Surrogate-model predictions

ML-predicted HSE06 predicts that the Ca_Al-Ni_i complex in wurtzite AlN in P63mc has an association energy for Ca_Al(-1) + Ni_i(+1) → Ca_Al–Ni_i(0) of 0.95 eV.

ML-predicted HSE06 gives a nearest-neighbor pair of interstitial Li and a Ti atom occupying a W site in 2H-WSe2 in P63/mmc (remark: shallow levels aren't counted) an energy of the 0/-1 transition above the valence band top of 0.26 eV.

ML-predicted HSE06 predicts that the first-neighbour pair formed by the Ga_i defect and the N interstitial in wurtzite GaN (remark: shallow levels aren't counted) has a E(+2/0) − E_VBM of 2.44 eV.

surrogate HSE06 gives one La atom in place of a host Zn atom with Re on the Zn sublattice as its nearest neighbour in wurtzite ZnO (remark: shallow levels aren't counted) a +4/+3 level relative to the VBM of 0.68 eV.

ML-HSE06 predicts that substitutional selenium on the oxygen sublattice paired with interstitial carbon in beta-Ga2O3 has a charge-conserving binding energy for Se_O(+2) + C_i(+2) → Se_O–C_i(+4) of -0.82 eV.

ML-r2SCAN gives Fe hopping via vacancies in SiC in P63mc (4H, on C's site, paired with a vacancy of C, charge -2) a migration energy of 3.9 eV.

ML-predicted HSE06 gives a vacant Mg site as a nearest neighbour of As substituting for O in rock-salt MgO a binding energy when E_F lies at the conduction band's bottom of -0.07 eV.

ML-predicted HSE06 predicts that the Ta_Hf-K_i pair in Hf0.5Zr0.5O2 in hafnia's polar orthorhombic form, with Hf and Zr in alternate (001) planes (remark: shallow levels aren't counted) has a thermodynamic -2/-3 level above the valence band of 5.35 eV.

estimated HSE06 gives In on Be's site next to interstitial Cu in wurtzite BeO in P63mc (remark: shallow levels aren't counted) a position of the +1/0 level above the VBM of 6.02 eV.

surrogate HSE06 predicts that a single Be atom replacing Zr in the first coordination shell of an interstitial Co atom in m-ZrO2 (remark: shallow levels aren't counted) has a thermodynamic charge transition level (+3/+1) from the valence band of 0.92 eV.

ML-HSE06 predicts that a nearest-neighbor pair of Ti in place of one W atom and a Ge atom occupying a W site in 2H-WS2 in P63/mmc (remark: shallow levels aren't counted) has an energy of the -2/-3 transition above the valence band top of 1.32 eV.

surrogate HSE06 gives a Mg atom occupying a Ti site beside Ca at a Ti site in anatase (TiO2) a binding energy (positive if they attract) (between neutral defects) of 0.76 eV.

ML-HSE06 predicts that a complex of a V_Si vacancy and a Na atom at an interstitial site in α-quartz SiO2 has a reaction energy gain for v_Si(-4) + Na_i(+1) → v_Si–Na_i(-3) of 5.39 eV.

ML-HSE06 gives the Nb_Y-S_O pair in bixbyite Y2O3 an energy released by the reaction Nb_Y(0) + S_O(-1) + e⁻ → Nb_Y–S_O(-2) of 0.89 eV.

ML-predicted HSE06 predicts that the Mn_i defect as a nearest neighbour of Ga on the Zn sublattice in zinc-blende ZnSe (remark: shallow levels aren't counted) has a transition level above valence band (+3/+2) of 0.18 eV.

ML-predicted HSE06 gives the Ge_Si substitutional defect in the first coordination shell of a single Mn interstitial in β-Si3N4 (remark: shallow levels aren't counted) a thermodynamic -1/-2 level above the valence band of 4.98 eV.

ML-estimated HSE06 predicts that the first-neighbour pair formed by substitutional Fe on the Mo site and a single C atom replacing S in bulk 2H-MoS2 (remark: shallow levels aren't counted) has a transition level above valence band (0/-1) of 0.72 eV.

estimated HSE06 gives substitutional Y on the Al site directly beside a single Mo atom replacing Al in α-Al2O3 a binding energy with pair and constituents neutral of 0.19 eV.

estimated HSE06 predicts that a nearest-neighbor pair of an extra, interstitial chlorine atom and sodium replacing a boron atom in h-BN (remark: shallow levels aren't counted) has an energy of the +1/0 transition above the valence band top of 0.99 eV.

ML-predicted HSE06 predicts that the As_Zn-Mg_Ga pair in InGaZnO4 in P2/m (an ordered alloy) has a binding energy for As_Zn(+2) + Mg_Ga(-1) → As_Zn–Mg_Ga(+1) of 0.79 eV.

estimated HSE06 predicts that the first-neighbour pair formed by the Mn_i defect and Na substituting for Sr in tetragonal SrTiO3 (remark: shallow levels aren't counted) has a E(+4/+3) − E_VBM of 0.35 eV.

ML-predicted HSE06 gives a Be atom occupying an In site next to Mg at an In site in bixbyite In2O3 a binding energy (positive if they attract) (Be_In(-1) + Mg_In(-1) → Be_In–Mg_In(-2)) of -0.33 eV.

surrogate HSE06 gives Mn on the Hf sublattice with the Li-on-Hf substitution as its nearest neighbour in baddeleyite-type HfO2 (remark: shallow levels aren't counted) a thermodynamic -3/-4 level above the valence band of 2.62 eV.

estimated HSE06 gives the C_O substitutional defect directly beside the S_O substitutional defect in cuprite Cu2O (remark: shallow levels aren't counted) a transition level for -1/-2 relative to the VBM of 1.81 eV.